Estimated by a model fitted to DFT

| crystal | theory | remark | ideal work of separation [J/m2] |
|---|---|---|---|
| CuZn(110)/MoSi2(001) | ML-predicted r2SCAN+rVV10 | this method has passed no lab check, and failed one on pairs that react | 2.71 |
| SrMg(100)/Hf2Si(001) stack | ML-predicted r2SCAN+rVV10 | - | 2.23 |
| P6/mmm MgB2(10-11) on P-4m2 AlInAs2(001) [zincblende (100)] | ML-predicted r2SCAN+rVV10 | this method failed a lab check: work of separation | 1.19 |
| TaC(100)/TiRe(100) stack | ML-predicted r2SCAN+rVV10 | - | 6.81 |
| P63/mmc Hf2S(10-10) on P63/mmc Lu(0001) | ML-predicted r2SCAN+rVV10 | - | 2.95 |
| Ti3AlC2(0001)/ZnGa2O4(111) stack | ML-predicted r2SCAN+rVV10 | this method failed a lab check: work of separation | 3.69 |
| Hf2S(0001)/Gd2BiO2(101) stack | ML-predicted r2SCAN+rVV10 | - | 3.01 |
| MgPd(111)/Mg4Nb2O9(0001) stack | ML-predicted r2SCAN+rVV10 | this method failed a lab check: work of separation | 1.36 |
| LuIr2(100)/Ca(111) stack | ML-predicted r2SCAN+rVV10 | - | 2.74 |
| Y2C(0001)/Ta2N(0001) stack | ML-predicted r2SCAN+rVV10 | - | 3.54 |
| cubic PbTiO3(110)/orthorhombic CaSnO3(001) stack | ML-predicted r2SCAN+rVV10 | - | 2.74 |
| TaP(103)/Nb2B3(010) stack | ML-predicted r2SCAN+rVV10 | - | 4.27 |